Machine-learning estimates, not calculations

Hf hopping between interstitial positions in hexagonal SiC (space group P6_3mc, no. 186) (4H, singly positive) was studied in estimated r²SCAN, where its migration barrier equals 2.13 eV.
Mn migration by the interstitial mechanism in Al2O3 (space group C2/m) (θ-phase, charge +3) was studied in surrogate r²SCAN, where its migration barrier equals 0.94 eV.
Within ML-estimated HSE, a pair made of Sn at a substitutional site and a K interstitial (Sn(C)–K(i)) in cubic C (space group Fd-3m, no. 227) is found to have an Eb ((Sn(C)-K(i))• from Sn(C)× + K(i)•, positive if bound) of -0.07 eV.
A pair made of a F substitutional on N and an Y substitutional on B (FN–YB) in cubic BN (space group F-43m, no. 216) was studied in ML-predicted HSE, where its Eb ((F(N)-Y(B))• from F(N)• + Y(B)×, positive if bound) equals 2.06 eV.
Within ML-predicted HSE, a pair made of a F substitutional on O and a N interstitial (F(O)–N(i)) in anatase TiO2 (space group I4_1/amd, no. 141) is found to have an Eb ((F(O)-N(i))••• from F(O)• + N(i)••, positive if bound) of -0.12 eV.
Within surrogate HSE, a pair made of O at a substitutional site and a Ni interstitial (O(Ge)–Ni(i)) in diamond-cubic Ge (space group Fd-3m, no. 227) is found to have an Eb ((O(Ge)-Ni(i))′′ from O(Ge)′′ + Ni(i)×, positive if bound) of 0.99 eV.
A pair made of a La substitutional on Zr and a Na substitutional on Zr (LaZr–NaZr) in monoclinic ZrO2 (space group P2_1/c, no. 14) was studied in ML-HSE (remark: shallow levels aren't counted), where its (0/-1) CTL above the VBM equals 0.71 eV.
Within ML-HSE, a pair made of a Zr substitutional on Zn and a Li interstitial (Zr(Zn)–Li(i)) in wurtzite ZnO is found to have an Eb (neutral pair from neutral constituents, positive if bound) of -0.95 eV.
Within ML-estimated HSE, a pair made of a Zn substitutional on In and a Li interstitial (Zn(In)–Li(i)) in bixbyite In2O3 is found to have an Eb (Fermi level at the host's own trapped hole's level, positive if bound) of -0.1 eV.
Within ML-estimated HSE, a pair made of a Ba substitutional on In and a missing In atom (BaIn–VIn) in monoclinic InGaZnO4 (space group P2/m, no. 10) (ordered alloy) is found to have an Eb ((Ba(In)-v(In))× from Ba(In)× + v(In)×, positive if bound) of 1.78 eV.
Within ML-estimated HSE, a pair made of a F substitutional on O and a Na substitutional on Hf (FO–NaHf) in monoclinic HfZrO4 (space group Pc, no. 7) (ordered alloy) is found to have an Eb ((F(O)-Na(Hf))′′ from F(O)• + Na(Hf)′′′, positive if bound) of 1.12 eV.
Within estimated HSE, a pair made of a K substitutional on Al and a W substitutional on Al (KAl–WAl) in B3 AlAs (remark: shallow levels aren't counted) is found to have a (+1/0) CTL above the VBM of 0.9 eV.
Within ML-estimated HSE, Cu on Zn's site next to Sr on Zn's site in zinc-blende ZnSe (space group F-43m) is found to have an Eb ((Cu(Zn)-Sr(Zn))× from Cu(Zn)× + Sr(Zn)×, positive if bound) of 0.18 eV.
Within ML-HSE, a pair made of a Re substitutional on Hf and a Ti substitutional on Hf (ReHf–TiHf) in monoclinic HfO2 (space group P2_1/c, no. 14) is found to have an Eb ((Re(Hf)-Ti(Hf))′′′ from Re(Hf)′′ + Ti(Hf)′, positive if bound) of -0.25 eV.
A pair made of a Br substitutional on S and a Si substitutional on S (BrS–SiS) in 2H-MoS2 was studied in ML-HSE, where its Eb (neutral pair from neutral constituents, positive if bound) equals 1.15 eV.
B on Hf's site next to Na on Si's site in HfSiO4 (space group I41/amd) was studied in surrogate HSE (remark: shallow levels aren't counted), where its (+1/0) CTL below the CBM equals 6.47 eV.
Within ML-HSE, a pair made of a C substitutional on Sb and a Ti substitutional on Ga (CSb–TiGa) in zincblende GaSb is found to have an Eb ((C(Sb)-Ti(Ga))× from C(Sb)′ + Ti(Ga)•, positive if bound) of 0.27 eV.
A pair made of a C substitutional on Sc and a Si substitutional on Sc (CSc–SiSc) in cubic Sc2O3 was studied in surrogate HSE (remark: shallow levels aren't counted), where its (+3/+2) CTL above the VBM equals 0.46 eV.
A pair made of an In substitutional on Ga and a Ni substitutional on Ga (InGa–NiGa) in wurtzite GaN was studied in ML-predicted HSE, where its Eb (neutral pair from neutral constituents, positive if bound) equals 0.03 eV.
Cu migration by the vacancy mechanism in CoSi2 (space group Fm-3m) (fluorite-type, on Si's site, paired with a vacancy of Si) was studied in ML-estimated r²SCAN, where its migration barrier equals 1.69 eV.
Within estimated HSE, a pair made of a Si substitutional on In and a Mn interstitial (Si(In)–Mn(i)) in CuAu-I ordered InGaAs2 (space group P-4m2, no. 115) (ordered alloy) is found to have an Eb ((Si(In)-Mn(i))• from Si(In)• + Mn(i)×, positive if bound) of 0.18 eV.
Al hopping between interstitial positions in trigonal SiO2 (space group P3_221, no. 154) (α-quartz, singly negative) was studied in estimated r²SCAN, where its migration barrier equals 1.48 eV.
Within surrogate r²SCAN, Cr migration by the interstitial mechanism in WS2 (space group P63/mmc) (bulk 2H, charge +1) is found to have a migration barrier of 0.94 eV.
Lu hopping between interstitial positions in cubic ZnTe (space group F-43m, no. 216) (zinc-blende, singly positive) was studied in ML-predicted r²SCAN, where its migration barrier equals 1.37 eV.